Surrogate-model predictions.

At the ML-r2SCAN+rVV10 level, monolayer TiS3 on Ir(110) shows a unrelaxed work of separation of 3.06 J/m².
At the ML-r2SCAN+rVV10 level, single-layer ZrNCl on a Re(0001) electrode shows a unrelaxed work of separation of 0.45 J/m².
At the ML-r2SCAN+rVV10 level, single-layer GaTe on a Rh(100) electrode shows a unrelaxed work of separation of 1.64 J/m².
According to ML-r2SCAN+rVV10, single-layer PtS2 on a TaC(100) electrode has a unrelaxed work of separation of 1.27 J/m².
At the ML-r2SCAN+rVV10 level, single-layer HfSe2 on a RuO2(110) electrode shows a unrelaxed work of separation of 0.32 J/m².
According to ML-r2SCAN+rVV10, single-layer phosphorene on a PtTe2 electrode has a unrelaxed work of separation of 0.33 J/m².
According to ML-r2SCAN+rVV10, monolayer SnO on CoSi2(111) has a unrelaxed work of separation of 1.21 J/m².
According to ML-r2SCAN+rVV10, monolayer MoSe2 on TiTe2 has a unrelaxed work of separation of 0.28 J/m².
According to ML-r2SCAN+rVV10, monolayer WSSe (Se side down) on Ag(110) has a unrelaxed work of separation of 0.67 J/m².
At the ML-r2SCAN+rVV10 level, single-layer Bi2Te3 on a Ca2N electrode shows a unrelaxed work of separation of 2.00 J/m².
At the ML-r2SCAN+rVV10 level, single-layer WSSe (Se side down) on a Hf(10-10) electrode shows a unrelaxed work of separation of 1.50 J/m².
At the ML-r2SCAN+rVV10 level, single-layer BiOBr on a Re(0001) electrode shows a unrelaxed work of separation of 0.57 J/m².
At the ML-r2SCAN+rVV10 level, monolayer antimonene on TaN(110) shows a unrelaxed work of separation of 2.48 J/m².
According to ML-r2SCAN+rVV10, single-layer SnS on a Cu(110) electrode has a unrelaxed work of separation of 1.42 J/m².
At the ML-r2SCAN+rVV10 level, monolayer WSSe (S side down) on Ir(110) shows a unrelaxed work of separation of 1.72 J/m².
At the ML-r2SCAN+rVV10 level, monolayer SnS on W(100) shows a unrelaxed work of separation of 4.72 J/m².
According to ML-r2SCAN+rVV10, single-layer WSSe (S side down) on a TaN(100) electrode has a unrelaxed work of separation of 1.47 J/m².
At the ML-r2SCAN+rVV10 level, single-layer MoSSe (S side down) on a ZrSiS electrode shows a unrelaxed work of separation of 0.31 J/m².
According to ML-r2SCAN+rVV10, single-layer Sb2Te3 on a NiSi2(111) electrode has a unrelaxed work of separation of 0.59 J/m².
According to ML-r2SCAN+rVV10, single-layer GaSe on a NiAl(110) electrode has a unrelaxed work of separation of 0.32 J/m².
At the ML-r2SCAN+rVV10 level, single-layer SnSe on a Cu(111) electrode shows a unrelaxed work of separation of 1.11 J/m².
At the ML-r2SCAN+rVV10 level, monolayer PbI2 on Pt3Sn(111) shows a unrelaxed work of separation of 0.34 J/m².
According to ML-r2SCAN+rVV10, single-layer GaS on a Pt(111) electrode has a unrelaxed work of separation of 0.82 J/m².
At the ML-r2SCAN+rVV10 level, monolayer GaSe on TiC(100) shows a unrelaxed work of separation of 0.40 J/m².
According to ML-r2SCAN+rVV10, single-layer GeS on a Sb(0001) electrode has a unrelaxed work of separation of 0.32 J/m².
At the ML-r2SCAN+rVV10 level, single-layer HfS2 on a Cu(110) electrode shows a unrelaxed work of separation of 1.13 J/m².
At the ML-r2SCAN+rVV10 level, single-layer GeS on an Ir(111) electrode shows a unrelaxed work of separation of 2.16 J/m².
At the ML-r2SCAN+rVV10 level, single-layer SnS2 on a Ni(111) electrode shows a unrelaxed work of separation of 2.83 J/m².
According to ML-r2SCAN+rVV10, single-layer PbI2 on a Ta(111) electrode has a unrelaxed work of separation of 1.05 J/m².
At the ML-r2SCAN+rVV10 level, single-layer Bi2Se3 on an Ir(110) electrode shows a unrelaxed work of separation of 3.36 J/m².
At the ML-r2SCAN+rVV10 level, single-layer antimonene on a Sn(100) electrode shows a unrelaxed work of separation of 0.44 J/m².
According to ML-r2SCAN+rVV10, monolayer WSSe (Se side down) on AuAl2(111) has a unrelaxed work of separation of 0.48 J/m².